Estimates for ideal, clean interfaces

Task: estimate the estimated r2SCAN+rVV10 result for a cubic Co2MnSi(111)/cubic Rb2PbCl6(110) junction (remark: this method failed a lab check: work of separation).
Answer: work of interfacial separation 1.88 J m-2

Q: What does estimated r2SCAN+rVV10 give for a fcc Cu(110)/cubic Ta3Al2C(110) junction?
A: The work of interfacial separation is 3.95 J m-2.

Q: What does estimated r2SCAN+rVV10 give for a cubic HfN(100)/tetragonal Hf3Si2(111) junction?
A: The work of interfacial separation is 2.64 J m-2.

Task: estimate the estimated r2SCAN+rVV10 result for P63/mmc Er(0001) on Pnma Nb2C(201).
Answer: work of interfacial separation 3.65 J m-2

Q: What does estimated r2SCAN+rVV10 give for a cubic V3Ge(111)/hexagonal WS2(0001) junction (remark: this method failed a lab check: work of separation)?
A: The work of interfacial separation is 1.34 J m-2.

Task: estimate the estimated r2SCAN+rVV10 result for an orthorhombic YSi(010)/monoclinic Ni5Ge3(100) junction.
Answer: work of interfacial separation 3.09 J m-2

Task: estimate the estimated r2SCAN+rVV10 result for a hexagonal Cr2AlC(10-10)/B1 NdS(100) junction.
Answer: work of interfacial separation 1.2 J m-2

Q: What does estimated r2SCAN+rVV10 give for an anti-ThCr2Si2-type La2BiO2(101)/cubic PbS(111) junction (remark: this method failed a lab check: work of separation)?
A: The work of interfacial separation is 0.94 J m-2.

Task: estimate the estimated r2SCAN+rVV10 result for a tetragonal Hf2Si(001)/body-centered cubic W(100) junction.
Answer: work of interfacial separation 6.04 J m-2

Task: estimate the estimated r2SCAN+rVV10 result for Fm-3m YSb(100) on Imm2 Cu2GeTe3(010).
Answer: work of interfacial separation 0.71 J m-2

Task: estimate the estimated r2SCAN+rVV10 result for a hexagonal VP(10-10)/tetragonal RbAlF4(100) junction (remark: this method failed a lab check: work of separation).
Answer: work of interfacial separation 0.24 J m-2

Task: estimate the estimated r2SCAN+rVV10 result for a CrB-type NiB(010)/rock-salt NbN(100) junction.
Answer: work of interfacial separation 2.06 J m-2

Q: What does estimated r2SCAN+rVV10 give for Fm-3m Co(111) on Fm-3m Au(110)?
A: The work of interfacial separation is 2.87 J m-2.

Q: What does estimated r2SCAN+rVV10 give for CuZn(110) on Ta2O5(110) (B-type pentoxide structure) (remark: this method failed a lab check: a work of adhesion's change between two substrates)?
A: The work of separation (WoS) is 0.93 J m-2.

Task: estimate the estimated r2SCAN+rVV10 result for P6/mmm NdGa2(10-12) on P63/mcm Y5Ge3(10-10).
Answer: work of interfacial separation 2.2 J m-2

Q: What does estimated r2SCAN+rVV10 give for an orthorhombic PdSi(111)/body-centered cubic Li(110) junction?
A: The work of interfacial separation is 2.24 J m-2.